Formula, Symmetry, Theory, Result
Ba6OSe3S2, "C2/m, monoclinic", ML-r2SCAN+rVV10, mean electron mass 0.50 m_e
RuBa4O6, "I4/mmm, tetragonal", ML-r2SCAN, bulk modulus 97 GPa